Crystal  Space group  Case  Theory  Remark  Result
RbSrGaF6  P-31c  -  ML-r2SCAN  -  effective hole mass 29.0 m_0
amorphous 81HfO2-19Ga2O3 (mol%)  -  -  ML-r2SCAN  a learned potential made the glass  static k value 16.6
Ba3SiN3  Cmce  -  ML-r2SCAN  -  orientation-averaged linear expansion coefficient α(300 K) 13.5 ppm/°C
β-Ga2O3/β-AlGaO3 heterojunction grown on β-Al0.25In0.25Ga1.5O3(001)  -  -  an ML model of a dielectric-dependent hybrid with spin–orbit coupling  this method failed a lab check  valence band offset (β-Ga2O3 relative to β-AlGaO3) 0.11 eV
Sn (100)/AgGaS2 (101) contact  -  -  ML-r2SCAN+rVV10 with HSE06 band edges  this method failed a lab check  n-type Schottky barrier height 0.98 eV
lithium dysprosium antimonide (Li3DySb2)  P-3m1  (10-10) surface  ML-r2SCAN  -  surface energy per unit area 0.74 J/m^2
intermetallic TiAgZnIn  P4mm  -  ML-r2SCAN  -  estimated VBM–CBM gap 0.00 eV
ScPt4In3  I4/mmm  (102) surface  ML-BEEF-vdW, on RPBE's structures  -  BEEF-vdW-computed energy of adsorption for CO -1.04 eV
CoUS3  Pnma  -  ML-HSE06  -  estimated VBM–CBM gap 0.74 eV
GePt5  Cmc21  -  ML-HSE06+D3  -  estimated VBM–CBM gap 0.00 eV
intermetallic AlCu35Ni5Pt7  P2  (110) surface  ML-RPBE  -  RPBE-calculated nitrogen adsorption energy ΔE_N* 0.59 eV
amorphous Ge30Te16S29Se25  -  -  ML-r2SCAN  a learned potential made the glass  static k value 9.1